# Estimates from a network trained on simulations for real and hypothetical materials

- monolayer SnS on NbN(100): ML-r2SCAN+rVV10 unrelaxed work of separation W_sep 1.60 J m⁻²
- monolayer MoSSe (Se side down) supported on TiTe2: ML-r2SCAN+rVV10 unrelaxed work of separation W_sep 0.28 J m⁻²
- monolayer SnSe2 supported on W(110): ML-r2SCAN+rVV10 unrelaxed work of separation W_sep 6.30 J m⁻²
- monolayer TiS3 on TiTe2: ML-r2SCAN+rVV10 unrelaxed work of separation W_sep 0.29 J m⁻²
- monolayer WSe2 supported on Ca2N: ML-r2SCAN+rVV10 unrelaxed work of separation W_sep 1.44 J m⁻²
- monolayer MoSSe (S side down) supported on Nb(100): ML-r2SCAN+rVV10 unrelaxed work of separation W_sep 3.50 J m⁻²
- monolayer InSe supported on Pt3Sn(111): ML-r2SCAN+rVV10 unrelaxed work of separation W_sep 0.57 J m⁻²
- monolayer α-In2Se3 (octahedral In down) supported on 1T-TaS2: ML-r2SCAN+rVV10 unrelaxed work of separation W_sep 0.26 J m⁻²